# Learned estimates of DFT results for known or invented materials (not first-principles results)

When a PbSnO3/CaSnO3 heterostructure, (001) orientation, at the in-plane lattice constant of Ba0.5Pb0.5HfO3 is calculated with an ML model of a dielectric-dependent hybrid + SOC (remark: this method failed a lab check), the valence band discontinuity ΔE_v (positive if higher in PbSnO3) is 1.11 eV.

When a β-(In0.25Ga0.75)2O3/β-AlIn0.5Ga0.5O3 heterostructure, (−201) orientation, at the in-plane lattice constant of β-Ga2O3 is calculated with an ML model of a dielectric-dependent hybrid + SOC (remark: this method failed a lab check), the valence band discontinuity ΔE_v (positive if higher in β-In0.5Ga1.5O3) is 0.11 eV.

When a β-Al0.75In0.25GaO3/β-(In0.25Ga0.75)2O3 heterostructure, (010) orientation, at the in-plane lattice constant of β-AlGaO3 is calculated with an ML model of a dielectric-dependent hybrid + SOC (remark: this method failed a lab check), the valence band discontinuity ΔE_v (positive if higher in β-Al0.75In0.25GaO3) is -0.05 eV.

When CaTiO3/NaTa0.5Sb0.5O3 on SrTiO3(001) is calculated with an ML model of a dielectric-dependent hybrid + SOC (remark: this method failed a lab check), the valence band discontinuity ΔE_v (positive if higher in CaTiO3) is 0.75 eV.

We ran an ML model of a dielectric-dependent hybrid + SOC on a LaAl0.25Sc0.75O3/PbZr0.25Ti0.75O3 heterostructure, (001) orientation, at the in-plane lattice constant of KTaO3 (remark: this method failed a lab check) and found that its valence band discontinuity ΔE_v (positive if higher in LaAl0.25Sc0.75O3) is -0.98 eV.

We ran an ML model of a dielectric-dependent hybrid + SOC on a β-Al0.75In0.25GaO3/β-Al0.75In0.5Ga0.75O3 heterostructure, (−201) orientation, at the in-plane lattice constant of β-Al0.25Ga1.75O3 (remark: this method failed a lab check) and found that its valence band discontinuity ΔE_v (positive if higher in β-Al0.75In0.25GaO3) is -0.26 eV.

We ran an ML model of a dielectric-dependent hybrid + SOC on a KNbO3/BaSn0.5Ti0.5O3 heterostructure, (001) orientation, at the in-plane lattice constant of NaNbO3 (remark: this method failed a lab check) and found that its valence band discontinuity ΔE_v (positive if higher in KNbO3) is 0.13 eV.

We ran an ML model of a dielectric-dependent hybrid + SOC on a SrSnO3/SrZrO3 heterostructure, (001) orientation, at the in-plane lattice constant of SrSn0.5Ti0.5O3 (remark: this method failed a lab check) and found that its valence band discontinuity ΔE_v (positive if higher in SrSnO3) is -0.25 eV.

When a Sr0.5Pb0.5TiO3/LaScO3 heterostructure, (001) orientation, at the in-plane lattice constant of La0.5Bi0.5InO3 is calculated with an ML model of a dielectric-dependent hybrid + SOC (remark: this method failed a lab check), the valence band discontinuity ΔE_v (positive if higher in Sr0.5Pb0.5TiO3) is 0.88 eV.

When a β-Al1.25In0.25Ga0.5O3/β-(Al0.625Ga0.375)2O3 heterostructure, (001) orientation, at the in-plane lattice constant of β-Al0.5Ga1.5O3 is calculated with an ML model of a dielectric-dependent hybrid + SOC (remark: this method failed a lab check), the valence band discontinuity ΔE_v (positive if higher in β-Al1.25In0.25Ga0.5O3) is 0.03 eV.

We ran an ML model of a dielectric-dependent hybrid + SOC on a LaScO3/NaTaO3 heterostructure, (001) orientation, at the in-plane lattice constant of SrSnO3 (remark: this method failed a lab check) and found that its valence band discontinuity ΔE_v (positive if higher in LaScO3) is -0.02 eV.

We ran an ML model of a dielectric-dependent hybrid + SOC on Ba0.5Sr0.5TiO3/PbHfO3 on SrHf0.75Ti0.25O3(001) (remark: this method failed a lab check) and found that its valence band discontinuity ΔE_v (positive if higher in Ba0.5Sr0.5TiO3) is -0.48 eV.

When AgNbO3/LaScO3 on SrTiO3(001) is calculated with an ML model of a dielectric-dependent hybrid + SOC (remark: this method failed a lab check), the valence band discontinuity ΔE_v (positive if higher in AgNbO3) is 0.85 eV.

When a SrZr0.5Ti0.5O3/KTa0.25Sb0.75O3 heterostructure, (001) orientation, at the in-plane lattice constant of SrTiO3 is calculated with an ML model of a dielectric-dependent hybrid + SOC (remark: this method failed a lab check), the valence band discontinuity ΔE_v (positive if higher in SrZr0.5Ti0.5O3) is 0.53 eV.

We ran an ML model of a dielectric-dependent hybrid + SOC on β-Al0.5Ga1.5O3/β-Al0.5In0.25Ga1.25O3 on β-Al1.25In0.25Ga0.5O3(001) (remark: this method failed a lab check) and found that its valence band discontinuity ΔE_v (positive if higher in β-Al0.5Ga1.5O3) is -0.07 eV.

When a K0.5Ag0.5TaO3/BaTiO3 heterostructure, (001) orientation, at the in-plane lattice constant of SrZr0.25Ti0.75O3 is calculated with an ML model of a dielectric-dependent hybrid + SOC (remark: this method failed a lab check), the valence band discontinuity ΔE_v (positive if higher in K0.5Ag0.5TaO3) is -0.12 eV.

When YScO3/NaTa0.5Sb0.5O3 on KTaO3(001) is calculated with an ML model of a dielectric-dependent hybrid + SOC (remark: this method failed a lab check), the valence band discontinuity ΔE_v (positive if higher in YScO3) is 0.40 eV.

We ran an ML model of a dielectric-dependent hybrid + SOC on an YLuO3/LaSc0.5Lu0.5O3 heterostructure, (001) orientation, at the in-plane lattice constant of SrZrO3 (remark: this method failed a lab check) and found that its valence band discontinuity ΔE_v (positive if higher in YLuO3) is 0.13 eV.

When a β-Al1.25In0.5Ga0.25O3/β-(Al0.625Ga0.375)2O3 heterostructure, (010) orientation, at the in-plane lattice constant of β-Al1.5Ga0.5O3 is calculated with an ML model of a dielectric-dependent hybrid + SOC (remark: this method failed a lab check), the valence band discontinuity ΔE_v (positive if higher in β-Al1.25In0.5Ga0.25O3) is 0.02 eV.

We ran an ML model of a dielectric-dependent hybrid + SOC on YAl0.5In0.5O3/LaAl0.5Sc0.5O3 on LaAl0.75In0.25O3(001) (remark: this method failed a lab check) and found that its valence band discontinuity ΔE_v (positive if higher in YAl0.5In0.5O3) is -0.20 eV.

We ran an ML model of a dielectric-dependent hybrid + SOC on a β-Al0.75In0.25GaO3/β-AlGaO3 heterostructure, (−201) orientation, at the in-plane lattice constant of β-Al0.25Ga1.75O3 (remark: this method failed a lab check) and found that its valence band discontinuity ΔE_v (positive if higher in β-Al0.75In0.25GaO3) is 0.26 eV.

We ran an ML model of a dielectric-dependent hybrid + SOC on a PbTiO3/KNb0.75Sb0.25O3 heterostructure, (001) orientation, at the in-plane lattice constant of SrTiO3 (remark: this method failed a lab check) and found that its valence band discontinuity ΔE_v (positive if higher in PbTiO3) is 1.41 eV.

We ran an ML model of a dielectric-dependent hybrid + SOC on a β-(Al0.375Ga0.625)2O3/β-Al0.75In0.5Ga0.75O3 heterostructure, (−201) orientation, at the in-plane lattice constant of β-AlGaO3 (remark: this method failed a lab check) and found that its valence band discontinuity ΔE_v (positive if higher in β-Al0.75Ga1.25O3) is -0.50 eV.

We ran an ML model of a dielectric-dependent hybrid + SOC on a SrSnO3/KTa0.75Nb0.25O3 heterostructure, (001) orientation, at the in-plane lattice constant of SrTiO3 (remark: this method failed a lab check) and found that its valence band discontinuity ΔE_v (positive if higher in SrSnO3) is -0.43 eV.

When a BiScO3/CaSnO3 heterostructure, (001) orientation, at the in-plane lattice constant of PrScO3 is calculated with an ML model of a dielectric-dependent hybrid + SOC (remark: this method failed a lab check), the valence band discontinuity ΔE_v (positive if higher in BiScO3) is 1.50 eV.

We ran an ML model of a dielectric-dependent hybrid + SOC on CaHfO3/Ba0.5Sr0.5Sn0.5Ti0.5O3 on KTaO3(001) (remark: this method failed a lab check) and found that its valence band discontinuity ΔE_v (positive if higher in CaHfO3) is -0.12 eV.

When BaTi0.75Ge0.25O3/CaZr0.5Ge0.5O3 on SrTiO3(001) is calculated with an ML model of a dielectric-dependent hybrid + SOC (remark: this method failed a lab check), the valence band discontinuity ΔE_v (positive if higher in BaTi0.75Ge0.25O3) is 0.71 eV.

When a PbZr0.25Ti0.75O3/BiScO3 heterostructure, (001) orientation, at the in-plane lattice constant of KTa0.75Nb0.25O3 is calculated with an ML model of a dielectric-dependent hybrid + SOC (remark: this method failed a lab check), the valence band discontinuity ΔE_v (positive if higher in PbZr0.25Ti0.75O3) is 0.10 eV.

We ran an ML model of a dielectric-dependent hybrid + SOC on a β-(Al0.625Ga0.375)2O3/β-(Al0.75Ga0.25)2O3 heterostructure, (−201) orientation, at the in-plane lattice constant of β-Ga2O3 (remark: this method failed a lab check) and found that its valence band discontinuity ΔE_v (positive if higher in β-Al1.25Ga0.75O3) is 0.08 eV.

We ran an ML model of a dielectric-dependent hybrid + SOC on β-Al0.25Ga1.75O3/β-Ga2O3 on β-Al0.25In0.25Ga1.5O3(010) (remark: this method failed a lab check) and found that its valence band discontinuity ΔE_v (positive if higher in β-Al0.25Ga1.75O3) is 0.03 eV.

When a PbZr0.75Sn0.25O3/Ba0.5Sr0.5HfO3 heterostructure, (001) orientation, at the in-plane lattice constant of PbZr0.75Sn0.25O3 is calculated with an ML model of a dielectric-dependent hybrid + SOC (remark: this method failed a lab check), the valence band discontinuity ΔE_v (positive if higher in PbZr0.75Sn0.25O3) is 1.08 eV.

We ran an ML model of a dielectric-dependent hybrid + SOC on a β-Ga2O3/β-(Al0.75Ga0.25)2O3 heterostructure, (010) orientation, at the in-plane lattice constant of β-Ga2O3 (remark: this method failed a lab check) and found that its valence band discontinuity ΔE_v (positive if higher in β-Ga2O3) is 0.13 eV.